NaPuF4(110) surface (space group P4/mmm, No. 123), from the bulk band edges by ML-r²SCAN+U → ionisation energy 4.62 eV
BaZn3ScPdO7 (space group P63mc), (10-12) surface, from the bulk band edges by ML-HSE06 → ionisation energy 5.73 eV
Na3MnF6 (space group P21/c), (10-1) surface, from the bulk band edges by ML-r²SCAN+U → ionisation energy 6.27 eV
CsBeScTe3 (space group Cmcm), (130) surface, from the bulk band edges by ML-r2SCAN → ionisation energy 4.41 eV
RbKTeF6(2-1-16) surface (space group P3, No. 143), from the bulk band edges by ML-r2SCAN → ionisation energy 6.91 eV
Sb2S3 (space group P-3m1), (01-13) surface, from the bulk band edges by ML-r²SCAN+rVV10 → ionisation energy 5.13 eV
Fe2Si2O7 (space group P21/c), (100) surface, from the bulk band edges by ML-HSE06 → ionisation energy 9.63 eV
TlHF2(100) surface (space group I4/mcm, No. 140), from the bulk band edges by ML-HSE06 → ionisation energy 6.96 eV